MnNi4Ga5 (P4/mmm) by ML-r2SCAN → elastic constant C11 178 GPa
V3OF5 (Pmn21) by ML-r2SCAN+U → elastic constant C11 186 GPa
Mg5Al2WC6O2 (P3) by ML-r2SCAN → elastic constant C11 370 GPa
CaPdSi (I41md) by ML-r2SCAN → elastic constant C11 120 GPa
La3MnCo2P6Rh3 (P21/c) by ML-r2SCAN → elastic constant C11 223 GPa
VBi3O4F4 (P2/m) by ML-r2SCAN+U → elastic constant C11 155 GPa
Ba2LaAlSe5 (Cmc21) by ML-r2SCAN+rVV10 and r2SCAN → elastic constant C11 86 GPa
SrLaGa3O7 (Cmm2) by ML-r2SCAN → elastic constant C11 176 GPa
AgDyO2 (Pnma) by ML-r2SCAN → elastic constant C11 186 GPa
Mg3Mn4Cu7 (C2/m) by ML-r2SCAN → elastic constant C11 164 GPa
ordered Y2Ga0.5In0.5 (C2/m) by ML-r2SCAN → elastic constant C11 92 GPa
EuTi2As2 (I4/mmm) by ML-r2SCAN → elastic constant C11 125 GPa
MgSb4As8 (R-3m) by ML-r2SCAN → elastic constant C11 94 GPa
LaMg4 (Immm) by ML-r2SCAN → elastic constant C11 62 GPa
SrScV5O12 (P1) by ML-r2SCAN+U → elastic constant C11 175 GPa
HfZrCu2Sn4 (P4mm) by ML-r2SCAN → elastic constant C11 163 GPa